# Approximate values from a learned model for known or invented materials (not calculations)

ML-r2SCAN+rVV10 run on Ra(OH)At·4H2O (P-1) finished: estimated E_gap = 3.48 eV
ML-r2SCAN+D3 run on a-Ge0.12Sb0.18S0.7 (remark: a learned potential made the glass) finished: formation energy = -0.17 eV/atom
ML-r2SCAN meta-GGA run on Ni3HgGe4O10(101) (P1) finished: IP = 5.69 eV
ML-r2SCAN+rVV10 run on AgAl3Sb2S2 (P-4m2), absolute temperature 300 K finished: lattice thermal conductivity κ_pure of isotopically pure material = 2.30 W/(m K)